Estimates from a network trained on simulations for real and hypothetical materials (not calculations)

## F$_{12}$Mn$_{6}$Al (Im-3)
ML-r²SCAN results
bulk modulus: 92 GPa

## GdNaS$_{2}$ (R-3m), S monovacancy
ML-r2SCAN+rVV10 with HSE06 band edges results
remark: further charges may be stable
transition level ε(0/-) measured from the VBM: 3.33 eV

## Cs3NaNp2S6 (C2/m)
ML-r2SCAN+rVV10 results
formation energy: -1.75 eV atom⁻¹

## Bi$_{2}$NdS$_{4}$Br (P4/mmm), temperature: 300 K
ML-r²SCAN results
monoisotopic lattice thermal conductivity: 2.28 W m-1 K-1

## CdIn$_{2}$Se$_{4}$ (C2/m), (20-1) facet, from the bulk band edges
ML-r2SCAN+rVV10 results
IP: 5.89 eV

## amorphous Si75C25 oxynitride with 38% N
ML-r²SCAN results
remark: a learned potential made the glass
ε(0): 5.47

## In$_{2}$MgSe$_{4}$ (Fddd), antisite Mg on the In sublattice
ML-r2SCAN+rVV10 with HSE06 band edges results
remark: further charges may be stable
transition level ε(0/-) measured from the VBM: 0.50 eV

## PbS$_{2}$ (Pa-3)
ML-r2SCAN+rVV10 results
elastic shear modulus: 10.1 GPa

## amorphous silicon titanium scandium oxynitride (Ti/(Si+Ti+Sc) = 0.06, Sc/(Si+Ti+Sc) = 0.02, N/(N+O) = 0.1)
ML-r²SCAN results
remark: a learned potential made the glass
ΔE$_{f}$: -2.71 eV atom⁻¹

## RuP$_{3}$O$_{9}$ (P-1)
ML-r²SCAN results
isotope-pure κ$_{ph}$ at room temperature, averaged over directions (BTE, r2SCAN): 6.0 W m-1 K-1

## Fe$_{2}$Pd$_{4}$Sc$_{3}$Sb$_{2}$ (I-42m), (101) facet
ML-r²SCAN results
E$_{vac}$ − E$_{F}$: 3.84 eV

## monolayer α-In2Se3 (tetrahedral In down) on TiC(100)
ML-r2SCAN+rVV10 with HSE06 band edges results
remark: this method failed a lab check
n-type Schottky barrier: 0.55 eV

## Co$_{8}$ZnSr$_{2}$Si$_{5}$Ge$_{2}$ (Fmmm)
ML-r²SCAN results
formation energy: -0.35 eV atom⁻¹

## rhombohedral Ga$_{2}$O$_{3}$ (0001) on a hexagonal BN (0001) substrate, lattice match 2
ML-r2SCAN+rVV10 with HSE06 band edges results
valence band offset (Ga$_{2}$O$_{3}$ relative to BN): -0.45 eV

## a-Zr$_{0.51}$B$_{0.38}$Si$_{0.11}$
ML-r²SCAN results
remark: a learned potential made the glass; the modulus is about 15% above a fully relaxed glass's
modulus of elasticity: 159 GPa

## Ag$_{8}$Hf$_{4}$SbO$_{32}$P$_{7}$ (P1), (110) facet
ML-r²SCAN results
specific surface energy: 0.68 J m-2

## Cu (111) on top of rock salt-type NaF (001)
ML-r2SCAN+rVV10 with HSE06 band edges results
n-type Schottky barrier: 4.31 eV

## NiGeO$_{3}$ (R-3)
ML-r²SCAN results
elastic shear modulus: 103 GPa

## ZrNi3 on Si(001), with segregated Ag
ML-r2SCAN with HSE06 band edges results
remark: this method failed a lab check
n-type Schottky barrier: 0.42 eV

## ZrOS (P2$_{1}$3), F substituting for S
ML-DD-RSH-CAM results
remark: further charges may be stable
transition level ε(+/0) measured from the VBM: 3.84 eV

## V$_{7}$BiSr$_{12}$O$_{32}$ (P1)
ML-r²SCAN results
orientation-averaged linear expansion coefficient α(300 K): 11.5 10⁻⁶/K

## Yb2GeMoO8 (I-4)
ML-r²SCAN results
elastic shear modulus: 57 GPa

## a-S$_{0.55}$As$_{0.16}$Sb$_{0.15}$Se$_{0.09}$Si$_{0.05}$
ML-r2SCAN+D3 results
remark: a learned potential made the glass
predicted electronic gap not counting tail states: 1.93 eV

## TiN (001) on top of orthorhombic perovskite-type LaGaO$_{3}$ (010)
ML-r2SCAN+rVV10 with HSE06 band edges results
n-type Schottky barrier: 1.81 eV

## a-Mg$_{0.64}$Zr$_{0.19}$Te$_{0.12}$Nb$_{0.05}$O$_{1.39}$
ML-r2SCAN+rVV10 results
remark: a learned potential made the glass
modulus of elasticity: 113 GPa

## Re$_{3}$RbSe$_{3}$ (P6$_{3}$/m), (21-30) facet
ML-r2SCAN+rVV10 results
E$_{vac}$ − E$_{F}$: 3.39 eV

## SiS$_{2}$ (Ibam), P substituting for Si
ML-r2SCAN+rVV10 with HSE06 band edges results
remark: further charges may be stable
transition level ε(0/-) measured from the VBM: 2.40 eV

## Cd (0001) on top of CrB-type NbB (010)
ML-r2SCAN+rVV10 results
remark: this method failed a lab check
W$_{sep}$: 2.73 J m-2

## Bi4Te5 (R3m), (0001) surface
ML-r2SCAN+rVV10 results
specific surface energy: 0.16 J m-2

## 1L-α-In$_{2}$Se$_{3}$ (octahedral In down) contacted by TiC (100)
ML-r2SCAN+rVV10 results
work of separation without relaxation: 0.57 J m-2

## Au$_{16}$RhNi (I4/mmm)
ML-r²SCAN results
plasma energy: 5.49 eV

## Fe(110) on B2O3(01−11) (trigonal boria structure)
ML-r2SCAN+rVV10 with HSE06 band edges results
n-type Schottky barrier: 3.29 eV